# Estimates from a network trained on simulations for known or invented materials

When a (110) slab of zinc indium selenide (ZnIn₅Se₈) (F4̄3m) is calculated with ML-RPBE, the DFT-RPBE adsorption energy E_ads of N is 1.90 eV. When MnSb₅Ga₄ (001) (P4/mmm) is calculated with ML-RPBE, the DFT-RPBE adsorption energy E_ads of H is 0.30 eV. We ran ML-r²SCAN on a (110) slab of NbCo₄Ga₃ intermetallic (Im3̄m) and found that its hydrogen adsorption energy calculated with the r²SCAN functional is -0.75 eV. When a (211) slab of titanium yttrium silicide (TiY₃Si₄) (Amm2) is calculated with ML-BEEF-vdW, on RPBE's structures, the E_ads of CO (BEEF-vdW) is -1.55 eV. When Eu₃Sc₁₂N₂O₁₆ (0001) (P3̄1m) is calculated with ML-RPBE, the DFT-RPBE adsorption energy E_ads of C is 3.87 eV. We ran ML-RPBE on a (111) slab of Fe₃Cd intermetallic (Pm3̄m) and found that its DFT-RPBE adsorption energy E_ads of H is -0.62 eV. When a (221) slab of Rh₃Au₅ intermetallic (Cmmm) is calculated with an ML model of the study of adsorption in HSE06 (starting from r2SCAN+rVV10's structures), the COOH adsorption energy (HSE06) is -1.15 eV. When a (110) slab of barium neptunium oxide (Ba₂NpO₄) (I4/mmm) is calculated with an ML model of the study of adsorption in HSE06 (starting from r2SCAN+rVV10's structures), the H adsorption energy (HSE06) is -0.32 eV. We ran ML-RPBE on a (0001) slab of Mg₂HfFe₉ intermetallic (R3̄m) and found that its DFT-RPBE adsorption energy E_ads of N is -0.95 eV. We ran ML-RPBE on the (0001) surface of LuGa3O6 (R-3m) and found that its ΔE_ads(SH) at the RPBE level is 1.48 eV. We ran an ML model of the study of adsorption in HSE06 (starting from r2SCAN's structures) on the (10-10) surface of Nb3GeC2 (P63/mmc) and found that its CO adsorption energy (HSE06) is -1.29 eV. We ran ML-RPBE on a (201) slab of hafnium titanium silicide (HfTi₂Si₂) (P4/mbm) and found that its ΔE_ads(OH) at the RPBE level is -1.99 eV.